ML estimates for possibly hypothetical materials

Au7Ir3Zr5 in Cm, No. 8
functional: ML-DFT (r2SCAN)
reflection dip wavelength λ_dip: 581 nm